Values estimated by a neural network for materials that may not exist

We ran ML-r2SCAN meta-GGA on FeAuZn$_2$ (Cmmm) and found that its reflectance at 633 nm is 62.0 %.
We ran ML-r2SCAN meta-GGA on La4RhPt2Au (R-3m) and found that its reflectance at 633 nm is 57.3 %.
We ran ML-r2SCAN meta-GGA on Ta$_2$MoNi$_5$Si$_2$ (P6$_3$mc) and found that its reflectance at 633 nm is 53.8 %.
We ran ML-r2SCAN meta-GGA on YMn4P2 (P42/mnm) and found that its reflectance at 633 nm is 49.3 %.
When Sc$_3$MgGa$_2$ (P4$_3$32) is calculated with ML-r2SCAN meta-GGA, the reflectance at 633 nm is 57.6 %.
We ran ML-r2SCAN meta-GGA on CaY$_2$Ga$_9$ (P4/mmm) and found that its reflectance at 633 nm is 75.3 %.
We ran ML-r2SCAN meta-GGA on Mg$_4$Pd$_2$Si$_3$ (C2/m) and found that its reflectance at 633 nm is 53.6 %.
When CdAgGa$_2$ (Cmcm) is calculated with ML-r2SCAN meta-GGA, the reflectance at 633 nm is 79.3 %.
We ran ML-r2SCAN meta-GGA on Ca$_2$Zn$_3$PdGa$_4$ (P$\bar{4}$m2) and found that its reflectance at 633 nm is 71.1 %.
We ran ML-r2SCAN meta-GGA on ScTi2GaC (P4/mmm) and found that its reflectance at 633 nm is 49.3 %.
When ZrMgAl (Imma) is calculated with ML-r2SCAN meta-GGA, the reflectance at 633 nm is 54.4 %.
We ran ML-r2SCAN+rVV10 on La$_4$GaHfS$_2$ (P2/m) and found that its reflectance at 633 nm is 49.0 %.
We ran ML-r2SCAN meta-GGA on ZrMg$_2$GaGe$_2$ (R$\bar{3}$m) and found that its reflectance at 633 nm is 52.2 %.
We ran ML-r2SCAN meta-GGA on SrCa$_2$Ag$_2$ (P2$_1$/m) and found that its reflectance at 633 nm is 72.7 %.
We ran ML-r2SCAN meta-GGA on Ti$_2$Pt$_2$CuGa (Ibam) and found that its reflectance at 633 nm is 57.6 %.
We ran ML-r2SCAN meta-GGA on In$_2$PdSe (Cmcm) and found that its reflectance at 633 nm is 50.3 %.
When LiYGe (P$\bar{6}$2m) is calculated with ML-r2SCAN meta-GGA, the reflectance at 633 nm is 50.2 %.
When ScNi$_2$IrC (P4/mmm) is calculated with ML-r2SCAN meta-GGA, the reflectance at 633 nm is 49.4 %.
When Ca$_2$Co$_3$PtSb$_4$ (P$\bar{4}$m2) is calculated with ML-r2SCAN meta-GGA, the reflectance at 633 nm is 47.3 %.
When ZnFeCoAl (R$\bar{3}$m) is calculated with ML-r2SCAN meta-GGA, the reflectance at 633 nm is 55.0 %.
We ran ML-r2SCAN meta-GGA on Y$_8$Mg$_4$Ag$_7$Bi (P4/mbm) and found that its reflectance at 633 nm is 56.6 %.
We ran ML-r2SCAN+rVV10 on Y4Se3S2 (C2/m) and found that its reflectance at 633 nm is 10.9 %.
When Ca$_3$MgSn$_3$ (C2/m) is calculated with ML-r2SCAN+rVV10, the reflectance at 633 nm is 48.0 %.
We ran ML-r2SCAN meta-GGA on Zr$_3$B$_2$PtAl$_3$ (P$\bar{6}$2m) and found that its reflectance at 633 nm is 52.6 %.
We ran ML-r2SCAN meta-GGA on Ta$_2$V$_3$S$_8$ (Cmc2$_1$) and found that its reflectance at 633 nm is 35.2 %.
When IrIn$_3$Sn (C2/m) is calculated with ML-r2SCAN meta-GGA, the reflectance at 633 nm is 61.2 %.
When Y2PtAuAl4 (R3) is calculated with ML-r2SCAN meta-GGA, the reflectance at 633 nm is 54.9 %.
When ZrAsMg$_3$ (Cmcm) is calculated with ML-r2SCAN meta-GGA, the reflectance at 633 nm is 53.2 %.
We ran ML-r2SCAN meta-GGA on Sr$_6$Ca$_6$Ga$_5$CuPAu$_5$ (Cmmm) and found that its reflectance at 633 nm is 52.8 %.
When Ce$_5$Mg$_4$Ag$_4$ (I4/m) is calculated with ML-r2SCAN meta-GGA, the reflectance at 633 nm is 61.7 %.
We ran ML-r2SCAN meta-GGA on Mn3Al2Ge (Cmmm) and found that its reflectance at 633 nm is 53.0 %.
When TiPt$_3$ (P6$_3$/mmc) is calculated with ML-r2SCAN meta-GGA, the reflectance at 633 nm is 60.3 %.